Machine-learning estimates, not calculations

monoclinic HfO2 (space group P21/c), one Cr atom in an interstitial position immediately neighbouring interstitial Ni by ML-HSE06 → charge-conserving binding energy for Cr_i(+1) + Ni_i(0) → Cr_i–Ni_i(+1) 0.46 eV
zircon-type HfSiO4, K on Hf's site next to Zr on Si's site by ML-predicted HSE06 → equilibrium binding energy at the valence band's top 0.06 eV
2H-WS₂, complex of a Br atom occupying a S lattice site and a vanadium interstitial by ML-HSE06 → binding energy (positive if they attract) (Br_S(+1) + vanadium_i(+2) → Br_S–vanadium_i(+3)) -0.96 eV
α-quartz GeO2, C on O's site next to interstitial N by ML-predicted HSE06 → fixed-charge binding energy (q = +3) 2.18 eV
silicon, Fe on the Si sublattice in the first coordination shell of a vacancy left by a missing Si atom by ML-estimated HSE06 → binding energy at E_F = mid-gap 1.84 eV
cubic BAs (space group F-43m), Hf_B-V_B complex by ML-predicted HSE06 → neutral binding energy 2.47 eV
bulk hexagonal BN, first-neighbour pair formed by a single Mg atom replacing B and Sr on the B sublattice by estimated HSE06 → binding energy with the Fermi level at the conduction band's bottom -0.11 eV
monoclinic Ga2O3, Na_Ga-V_Ga complex by estimated HSE06 (remark: shallow levels aren't counted) → transition level for -3/-4 relative to the VBM 2.56 eV
YF3 (space group Pnma), S_F–V_F complex in the 0 charge state, orthorhombic by surrogate r2SCAN → energy barrier for diffusion (excluding formation) 1.13 eV
4H-SiC, 1NN complex of C substituting for Si with Sn occupying one C site by ML-predicted HSE06 → binding energy (positive if they attract) (C_Si(0) + Sn_C(+1) → C_Si–Sn_C(+1)) 2.18 eV
α-quartz SiO2, C on O's site next to interstitial O by ML-estimated HSE06 (remark: shallow levels aren't counted) → transition level above valence band (-1/-2) 6.69 eV
monoclinic ZrO2 (space group P21/c), nearest-neighbor pair of Cl substituting for O and C on the Zr site by ML-estimated HSE06 (remark: shallow levels aren't counted) → (+3/+1) level measured from the valence band maximum 0.64 eV
wurtzite AlN (space group P63mc), In_Al-N_i complex by ML-estimated HSE06 → complex binding energy with E_F at the valence band's top -0.05 eV
SrTiO3 (space group I4/mcm), Ge migration by the interstitial mechanism, tetragonal, charge +2 by ML-HSE06 → migration barrier 1.06 eV
CuAu-I ordered InGaAs2 (space group P-4m2), Ge substituting for Ga immediately neighbouring a single Nb atom replacing In, an ordered alloy by surrogate HSE06 → charge-conserving binding energy for Ge_Ga(+1) + Nb_In(0) → Ge_Ga–Nb_In(+1) 0.04 eV
GaSb, +1 state of the interstitial Ni atom, zinc-blende by surrogate r2SCAN → migration barrier 0.24 eV